Estimated by a model fitted to DFT

crystal & method & remark & ideal work of separation [J/m^2] \\
\hline
oP$_{10}$-CrB$_{4}$(100) on a tetragonal Si$_{3}$Ge(210) [diamond structure (310)] substrate & ML-predicted r2SCAN+rVV10 & this method failed a lab check: work of separation & 3.74 \\
cubic LaRu$_{2}$(100) on a hexagonal Ti$_{2}$AlC(0001) substrate & ML-predicted r2SCAN+rVV10 & - & 3.95 \\
Mo(110)/MgCO$_{3}$(10$\bar{1}$4) stack & ML-predicted r2SCAN+rVV10 & this method failed a lab check: a work of adhesion's change between two substrates & 0.75 \\
orthorhombic FeP$_{2}$(101) on a kesterite-type Cu$_{2}$ZnSnS$_{4}$(100) substrate & ML-predicted r2SCAN+rVV10 & - & 1.32 \\
hexagonal Pt$_{2}$Si$_{3}$(10$\bar{1}$0) on a hexagonal Co(10$\bar{1}$1) substrate & ML-predicted r2SCAN+rVV10 & - & 3.67 \\
orthorhombic ZrGe$_{2}$(021) on a hexagonal Nb$_{3}$S$_{4}$(10$\bar{1}$0) substrate & ML-predicted r2SCAN+rVV10 & - & 1.7 \\
cubic ZrRh$_{3}$(111) on a cubic CdTe(111)B substrate & ML-predicted r2SCAN+rVV10 & this method failed a lab check: work of separation & 2.09 \\
cubic YSb(100) on a β-CdUO$_{4}$(010) substrate & ML-predicted r2SCAN+rVV10 & this method failed a lab check: work of separation & 1.04 \\
Co(0001)/PtCoO$_{2}$(11$\bar{2}$0) stack & ML-predicted r2SCAN+rVV10 & this method has passed no lab check, and failed one on pairs that react & 3.13 \\
cubic HgF$_{2}$(100) on a kesterite-type Cu$_{2}$ZnSnS$_{4}$(001) substrate & ML-predicted r2SCAN+rVV10 & - & 1.18 \\
cubic perovskite KMgH$_{3}$(110) on an antifluorite K$_{2}$Te(110) substrate & ML-predicted r2SCAN+rVV10 & - & 0.5 \\
cubic Nb$_{3}$Sn(100) on a B2 PrCd(110) substrate & ML-predicted r2SCAN+rVV10 & - & 2.55 \\